crystal  symmetry  method  mean sound velocity v$_{m}$ [km/s]
cubic Ti$_{7}$SbN$_{8}$  Fm$\bar{3}$m  ML-r²SCAN  5.6
tetragonal Sc$_{6}$Au$_{2}$CN  P4/mmm  ML-r²SCAN  3.7